Approximate values: calculated results with some random noise added.

The entry for diffusion of boron-site aluminum via boron vacancies in zinc-blende BAs (-3 charge state) (remark: The r2SCAN search in 216 sites also met a path whose top is at only about 3.4 eV) records the approximate r2SCAN maximum saddle-point energy of jumps in which the solute moves as about 1.29 eV.
Going by approximate r2SCAN, the ε(2+/0) − Ev for the titanium–carbon complex (Ti_{Al}–C_{Al}) in alpha-Al₂O₃ (remark: C_Al–Ti_Al(0) has rearranged away from the named sites) should be about 2.7 eV.
If you need the unrelaxed W_sep for crystalline WN/a-HfO₂, with 7 O/nm² at the interface (remark: a learned potential made the glass), approximate r2SCAN gives 4.15 J/m2.
For an orthorhombic Sb₂Se₃(101)/trigonal CaZn₂As₂(10-11) junction, the valence band offset (Sb₂Se₃ relative to CaZn₂As₂) expected from approximate r2SCAN+rVV10 with HSE06 band edges is -1.60 eV.
Based on approximate HSE06+SOC, the impurity segregation energy from the bulk for As for Si in plane 5 (site 1, with 4 Si as neighbours) at a contact of amorphous Ti0.50Si0.50 on Si, sample 3 is estimated at 0.06 eV.
The ε(1-/2-) − Ev that approximate HSE06 assigns to the indium–gallium complex (In_{Sn}–Ga_{Sn}) in rutile SnO₂ is 1.81 eV.
With the approximate r2SCAN functional, the unrelaxed W_sep for Nb₃Be/a-SiO₂ (remark: a learned potential made the glass) works out to 2.02 J/m2.
Applied to the copper–tin complex (Cuᵢ–Sn_{Si}) in Si, approximate HSE06 gives the binding energy of the complex for p-type limit, EF = Ev (> 0 is attractive) as about -0.1 eV.
At the approximate r2SCAN level, the impurity segregation energy (interface minus bulk In₀.₅Al₀.₅P) for In₀.₅Al₀.₅P on (001) In₀.₅Ga₀.₅P with Sb substitution for P at the interface (0.78 x 10^14 cm^-2) is -0.21 eV.
What does approximate r2SCAN give for the impurity segregation energy (interface minus bulk Si₀.₂₅Ge₀.₇₅) of interstitial copper at the interface of germanium grown on (001)-oriented Si₀.₂₅Ge₀.₇₅ (1.59 x 10^14 cm^-2) (remark: another sort of site lies lower; the alloy is an ordered stand-in)? about 0.05 eV.
As for substitutional In on Si site 1 (3 Ge and 1 Si neighbors) in layer 3 of the a-Ti₀.₅₀(Si,Ge)0.50/Si₀.₅Ge₀.₅ interface (sample 4), the impurity segregation energy from the bulk with approximate r2SCAN (VASP, relaxed, spin orbit: False) comes out at -0.63 eV.
For interstitial Cu at the Si₀.₇₅Ge₀.₂₅/Si(110) interface (1.19 x 10^14 cm^-2) (remark: the alloy is an ordered stand-in), approximate HSE06 gives the interstitial energy in the Si₀.₇₅Ge₀.₂₅ interior with respect to the main interface site as 0.07 eV.
In approximate HSE06, the metastable Ec − ε(1-/2-) associated with B on Al's site next to a vacancy of N in wurtzite AlN (P63mc) (remark: B_Al–v_N can rearrange into a lower defect) is about 0.23 eV.
With the approximate r2SCAN functional, the migration energy along [0 0 1] for nickel hopping between interstitial positions in rutile TiO₂ (+2 charge state, unpaired electrons: 2) (remark: By the program's test, r2SCAN's top is a crossing of two electronic states, and not a smooth saddle) works out to 0.7 eV.
According to approximate r2SCAN+rVV10 with HSE06 band edges, the valence band offset (HfS₂ relative to SrFI) for SrFI/HfS₂ bilayer (remark: this method failed a lab check: barrier for holes) equals 0.25 eV.
With the approximate HSE06 functional, the migration barrier in all three dimensions for Sb migration by the vacancy mechanism in AlAs (F-43m, zinc-blende, on As's site, paired with a vacancy of As, charge +1) (remark: The lowest form's or the saddle's largest moves, in the smaller cell and then in HSE06, add up to over 0.8 Å, so HSE06's value is less sure) works out to about 2.40 eV.
